Output of a DFT surrogate (not first-principles results):

ReSiNiGe [P3]; ML-r²SCAN (remark: without LO-TO splitting); highest-frequency Γ mode without LO–TO splitting: 408 1/cm
Ba₆Cu₉O₂S₂₂ [R-3, rhombohedral]; ML-r²SCAN (remark: without LO-TO splitting); highest-frequency Γ mode without LO–TO splitting: 641 1/cm
CaCoAs [P6₃/mmc, hexagonal]; ML-r²SCAN (remark: without LO-TO splitting); highest-frequency Γ mode without LO–TO splitting: 271 1/cm
PuSb₃ [C2/m, monoclinic]; ML-r²SCAN (remark: without LO-TO splitting); highest-frequency Γ mode without LO–TO splitting: 159 1/cm
Li₄La₇Ag₄BO₁₆ [Pc, monoclinic]; ML-r²SCAN (remark: without LO-TO splitting); highest-frequency Γ mode without LO–TO splitting: 894 1/cm
Ba5(AsO4)3Cl [P63/m]; ML-r²SCAN (remark: without LO-TO splitting); highest-frequency Γ mode without LO–TO splitting: 856 1/cm
Rb₂Nb₆VCl₁₈ [R-3, rhombohedral]; ML-r2SCAN+U (remark: without LO-TO splitting); highest-frequency Γ mode without LO–TO splitting: 360 1/cm
Ba₂Sc₂Se₅ [Pbam, orthorhombic]; ML-r²SCAN (remark: without LO-TO splitting); highest-frequency Γ mode without LO–TO splitting: 318 1/cm
C₂H₅K₂NO₅S₂ [P2₁/c, monoclinic]; ML-r²SCAN (remark: without LO-TO splitting); highest-frequency Γ mode without LO–TO splitting: 3322 1/cm
vanadium(III) metaphosphate (VP₃O₉) [Cc, monoclinic]; ML-r2SCAN+U (remark: without LO-TO splitting); highest-frequency Γ mode without LO–TO splitting: 1332 1/cm
La₁₁Y₅O₂₄ [C2, monoclinic]; ML-r²SCAN (remark: without LO-TO splitting); highest-frequency Γ mode without LO–TO splitting: 549 1/cm
C₁₄H₁₅NO [Pmmm, orthorhombic]; ML-r2SCAN+rVV10 (remark: without LO-TO splitting); highest-frequency Γ mode without LO–TO splitting: 3272 1/cm
NaZn2Al4 [Cmmm]; ML-r²SCAN (remark: without LO-TO splitting); highest-frequency Γ mode without LO–TO splitting: 338 1/cm
Gd3CuSiS7 [P63]; ML-r²SCAN (remark: without LO-TO splitting); highest-frequency Γ mode without LO–TO splitting: 546 1/cm
Ba₃SrBiO₆ [R-3, rhombohedral]; ML-r²SCAN (remark: without LO-TO splitting); highest-frequency Γ mode without LO–TO splitting: 522 1/cm
Nb₂SiO₇ [C2, monoclinic]; ML-r2SCAN+rVV10 (remark: without LO-TO splitting); highest-frequency Γ mode without LO–TO splitting: 1038 1/cm
LaHfTaO₆ [P-31c, trigonal]; ML-r²SCAN (remark: without LO-TO splitting); highest-frequency Γ mode without LO–TO splitting: 750 1/cm
RbPb2Br5 [I4/mcm]; ML-r2SCAN+rVV10 (remark: without LO-TO splitting); highest-frequency Γ mode without LO–TO splitting: 147 1/cm
Au2(O2)F6 [P-31m]; ML-r2SCAN+rVV10 (remark: without LO-TO splitting); highest-frequency Γ mode without LO–TO splitting: 1232 1/cm
AgNaCr₄Se₈ [F-43m, cubic]; ML-r²SCAN (remark: without LO-TO splitting); highest-frequency Γ mode without LO–TO splitting: 276 1/cm
NaSmScTaO₆ [C2/c, monoclinic]; ML-LDA (remark: without LO-TO splitting); highest-frequency Γ mode without LO–TO splitting: 831 1/cm
Sr₂NdMoO₆ [P-1, triclinic]; ML-r2SCAN+U (remark: without LO-TO splitting); highest-frequency Γ mode without LO–TO splitting: 767 1/cm
La₃CoGaSe₇ [P6₃, hexagonal]; ML-r²SCAN (remark: without LO-TO splitting); highest-frequency Γ mode without LO–TO splitting: 268 1/cm
h-thulium manganite; ML-r2SCAN+U (remark: without LO-TO splitting); highest-frequency Γ mode without LO–TO splitting: 717 1/cm